A fitted model's guesses for known or invented materials (not first-principles results).

With ML-r²SCAN+U, we obtain for Fe3Eu3Nd12C10O18 (P1) (at 300 K) a lattice thermal conductivity without isotope scattering of 2.49 W/m-K.
With ML-DFT-r2SCAN, we obtain for Ba2YW2O12P (I4_1/a) (at 300 K) a lattice thermal conductivity without isotope scattering of 1.53 W/m-K.
Calculations on Sr3WO6 (R-3) with ML-DFT-r2SCAN yield a direction-averaged phonon thermal conductivity of the isotopically pure crystal at 300 K from the Boltzmann transport equation with r2SCAN of 5.6 W/m-K.
Calculations on Y3AsSe3 (Pm-3m) (temperature: 300) with ML-DFT-r2SCAN yield a direction-averaged phonon thermal conductivity of the isotopically pure crystal at 300 K from the Boltzmann transport equation with r2SCAN of 6.4 W/m-K.
Calculations on W2MoFe9O18 (Cm) (at 300 K) with ML-r²SCAN+U yield a lattice thermal conductivity without isotope scattering of 3.5 W/m-K.
Calculations on ThSrP2S8 (P4_2/mbc) (at 300 K) with ML-r²SCAN+rVV10 yield a lattice thermal conductivity without isotope scattering of 1.80 W/m-K.
With ML-DFT-r2SCAN, we obtain for Re3BeZnO8 (P3m1) (temperature: 300) a direction-averaged phonon thermal conductivity of the isotopically pure crystal at 300 K from the Boltzmann transport equation with r2SCAN of 13.7 W/m-K.
With ML-r²SCAN+rVV10, we obtain for HfLi2Se2S (Immm) (temperature: 300) a direction-averaged phonon thermal conductivity of the isotopically pure crystal at 300 K from the Boltzmann transport equation with r2SCAN of 3.11 W/m-K.
Calculations on Zn2BaO3 (Immm) (at 300 K) with ML-DFT-r2SCAN yield a lattice thermal conductivity without isotope scattering of 4.2 W/m-K.
Calculations on Ca2RhTaO6 (P21/c) (at 300 K) with ML-DFT-r2SCAN yield a lattice thermal conductivity without isotope scattering of 7.3 W/m-K.
With ML-r²SCAN+rVV10, we obtain for TlInF4 (Pbcm) a direction-averaged phonon thermal conductivity of the isotopically pure crystal at 300 K from the Boltzmann transport equation with r2SCAN of 0.87 W/m-K.
Calculations on MgK2SiTe4 (C2) with ML-r²SCAN+rVV10 yield a direction-averaged phonon thermal conductivity of the isotopically pure crystal at 300 K from the Boltzmann transport equation with r2SCAN of 0.52 W/m-K.
Calculations on Ge11CN16 (Pm) (at 300 K) with ML-DFT-r2SCAN yield a lattice thermal conductivity without isotope scattering of 33 W/m-K.
With ML-DFT-r2SCAN, we obtain for Gd5As2O10Br (C2/m) (at 300 K) a lattice thermal conductivity without isotope scattering of 1.69 W/m-K.
With ML-r²SCAN+rVV10, we obtain for NdBiTe3 (R3m) a direction-averaged phonon thermal conductivity of the isotopically pure crystal at 300 K from the Boltzmann transport equation with r2SCAN of 1.94 W/m-K.
With ML-DFT-r2SCAN, we obtain for Na3OBr (trisodium oxybromide) (Pm-3m) a direction-averaged phonon thermal conductivity of the isotopically pure crystal at 300 K from the Boltzmann transport equation with r2SCAN of 2.18 W/m-K.